About these data: all values are estimated by a machine-learned model of the named method and are neither calculated nor measured. Some random noise has been added.

The ML-estimated r2SCAN+rVV10 value of the relaxed adhesion energy (work per area to split the interface, minimized over which surface keeps the impurity) for Au(111) bonded to Co-ended FeSi-type CoSi(111) with O at a dose of 1.2e15 cm^-2 in between (remark: this method has passed no lab check, and failed one on pairs that react) is 0.4 J/m2.
Next is In(101)/TiSi-ended Mn5Si3-type Ti5Si3(10-11) with Cl at a dose of 1.3e15 cm^-2 between film and substrate (remark: this method has passed no lab check, and failed one on pairs that react), where ML-estimated r2SCAN+rVV10 puts the relaxed interfacial work of separation at 0.55 J/m2.
Next is an interface holding P at 0.67 monolayer coverage between Rh(001) and scheelite-type BaWO4(001) (remark: not checked against measurements), where ML-estimated r2SCAN puts the relaxed adhesion energy (work per area to split the interface, minimized over which surface keeps the impurity) at 0.02 J/m2.
For Ti-ended Ti2AlC(0001) (211 MAX structure) coated with Tl(0001), with Al at a coverage of 1.14 ML at the boundary (remark: not checked against measurements), we find the ML-estimated r2SCAN relaxed adhesion energy (work per area to split the interface, minimized over which surface keeps the impurity) to be about 1.3 J/m².
ML-estimated r2SCAN+rVV10 | Ir(111) in contact with spinel-type ZnGa2O4(001) across an interface containing 7.2e14 atoms/cm² of Ti (remark: this method failed a lab check: a work of adhesion's change between two substrates) | relaxed work of separation (impurity left on the energetically preferred surface) | 3.3 J/m²
The ML-estimated r2SCAN+rVV10 number for the relaxed work of adhesion of baddeleyite-type ZrO2(111) covered first with N at an areal density of 10.1 nm^-2 and then with Cr(110) (remark: this method failed a lab check: a work of adhesion's change between two substrates) is 0.9 J/m².
